ML estimates for known or invented materials (not simulated directly)

Zn3TeS2 (Cc), substitutional lanthanum impurity at the zinc site by ML-r2SCAN with HSE06 band edges (remark: further charges may be stable) -> (+/0) CTL above the VBM 2.48 eV
potassium sodium gallium antimonide (K6Na3GaSb4) (P6_3/mmc), substitutional indium impurity at the sodium site by ML-r2SCAN+rVV10 with HSE06 band edges (remark: further charges may be stable) -> (+/0) CTL above the VBM 0.86 eV
Nd3ScO6 (R-3), interstitial Sc by ML-HSE (remark: further charges may be stable; 4f levels left out) -> (+/0) CTL above the VBM 5.14 eV
strontium indium arsenide (Sr3In2As4) (C2/c), indium on the strontium site by ML-r2SCAN+rVV10 with HSE06 band edges (remark: further charges may be stable) -> (+/0) CTL above the VBM 0.45 eV